A fitted model's guesses for possibly hypothetical materials (not first-principles results).

Within ML-HSE06 with spin–orbit coupling, the junction between Al₀.₇₅Ga₀.₂₅As₀.₈₁₂₅Sb₀.₁₈₇₅ and AlGaAs (Al content 62.5%) on a (001) GaAs substrate (remark: this method failed a lab check) is found to have a barrier height for holes going from Al₀.₇₅Ga₀.₂₅As₀.₈₁₂₅Sb₀.₁₈₇₅ to Al₀.₆₂₅Ga₀.₃₇₅As of 0.30 eV.